Crystal, Method, Interface energy [J/m²]
ScSe on BP(001), ML-r²SCAN, 0.54
PdTe on top of ZnO(000-1), ML-r²SCAN, 1.12
VNi2Ga on ZnO(0001), ML-r²SCAN, 0.46
W5Si3 on InGaAs2(001), ML-r²SCAN, 1.49
V3Ir on top of CdS(000-1), ML-r²SCAN, 0.81
VSi2 on top of 6H-SiC(000-1), ML-r²SCAN, 2.57
LaPt2 on top of InGaAs2(001), ML-r²SCAN, 0.08
PtSb on top of AlGaAs2(110), ML-r²SCAN, 0.55
Pd3B on Ge(111), ML-r²SCAN, -0.03
YCu5 on top of Ge(110), ML-r²SCAN, 0.26
VPd2 on top of GaN(10-10), ML-r²SCAN, 1.41
Ta3Sn on β-Ga2O3(100), ML-r²SCAN, -0.11
BaSi on top of AlP(001), ML-r²SCAN, 0.00
La3In on top of ZnTe(001), ML-r²SCAN, -2.18
OsB2 on top of AlN(000-1), ML-r²SCAN, 2.35
YC2 on top of In2AsP(110), ML-r²SCAN, -0.29
Ta5Si3 on top of BAs(001), ML-r²SCAN, 1.59
MoPt2Si3 on F-terminated diamond(110), ML-r²SCAN, -3.51
YSi on top of AlSb(001), ML-r²SCAN, 0.19
CaAl2 on top of InGaAs2(001), ML-r²SCAN, -0.38
Ta3B4 on top of H-terminated diamond(001), ML-r²SCAN, 3.11
"Mg3La on Si(110), with segregated La", ML-r²SCAN, -0.38
YRh on GaN(10-10), ML-r²SCAN, 0.16
Ni3Sb on In2AsP(110), ML-r²SCAN, 0.54